Estimates, from a fitted model

# ML-estimated bulk modulus K [gigapascals]; ML-estimated enthalpy of formation from the elements [eV/atom]
Ge2 Se6 Ti1 23.1 -0.61
Au1 H1 59 0.23
Ga50 O2 (space group P-4n2) 60 -0.11
Fe1 Si1 Te3 32.5 -0.23
Al2Mo2O 186 -0.91
La3 O2 Ti1 76 -2.11
C1 N3 Sr1 55 -0.60
Ni1.78Mg0.22GeO4 194 -1.73
Cs3 P1 (space group P63/mmc) 12.9 -0.38
Al2Si0.935O2.2F3.8H0.408 (space group Pnma) 92 -3.39
Co3Ge (space group Pm-3n) 195 -0.13
Cu2 O8 S3 (space group C2/c) 24.4 -1.17
Cu1 O4 Ta1 154 -2.06
O6 S2 W1 (space group P42/mnm) 22.7 -1.50
Ba1 Ga1 O2 84 -2.56
Dy26 Fe8 Sn9 63 -0.52
C1 Ga1 Zr2 140 -0.86
Ge3 S1 (space group I-4) 40.7 -0.17
Ce1 Si4 96 -0.41
Li0.99Cr0.33Hf1.67O4 152 -3.31
Ba2 O7 Ta2 106 -3.31
Ir0.51Rh0.49 312 -0.02
yttrium zirconate 167 -3.84
Cl2 Er1 I3 Rb2 13.3 -1.97